{"formula": "GaAs0.125Sb0.875/In0.875Al0.125P heterostructure (substrate: In0.553Ga0.447As(110))", "xc": "ML-HSE06 + spin-orbit coupling", "remark": "this method failed a lab check", "ΔE_v (first layer relative to the second layer) [eV]": 1.2}
{"formula": "GaAs0.375P0.625/Al0.625Ga0.375As0.25P0.75 heterostructure (substrate: GaAs(001))", "xc": "ML-HSE06 + spin-orbit coupling", "remark": "this method failed a lab check", "ΔE_v (first layer relative to the second layer) [eV]": 0.4}
{"formula": "In0.125Ga0.875As0.375Sb0.625/In0.9375Al0.0625As on InP(001)", "xc": "ML-HSE06 + spin-orbit coupling", "remark": "this method failed a lab check", "ΔE_v (first layer relative to the second layer) [eV]": 0.5}
{"formula": "Zn0.6875Cd0.3125Se/Hg0.125Zn0.875Se heterostructure (substrate: GaAs(001))", "xc": "ML-HSE06 + spin-orbit coupling", "remark": "this method failed a lab check", "ΔE_v (first layer relative to the second layer) [eV]": -0.1}
{"formula": "In0.875Ga0.125As/In0.3125Al0.6875As on InP(001)", "xc": "ML-HSE06 + spin-orbit coupling", "remark": "this method failed a lab check", "ΔE_v (first layer relative to the second layer) [eV]": 0.4}
{"formula": "In0.1875Al0.1875Ga0.625As0.5Sb0.5/AlAs0.1875Sb0.8125 on AlAs0.1875Sb0.8125(110)", "xc": "ML-HSE06 + spin-orbit coupling", "remark": "this method failed a lab check", "ΔE_v (first layer relative to the second layer) [eV]": 0.2}
{"formula": "InP/MgSe heterostructure (substrate: Ge(110))", "xc": "ML-HSE06 + spin-orbit coupling", "remark": "this method failed a lab check", "ΔE_v (first layer relative to the second layer) [eV]": 1.5}
{"formula": "In0.125Ga0.875As0.6875Sb0.3125/In0.3125Al0.6875As heterostructure (substrate: In0.125Ga0.875As(001))", "xc": "ML-HSE06 + spin-orbit coupling", "remark": "this method failed a lab check", "ΔE_v (first layer relative to the second layer) [eV]": 0.8}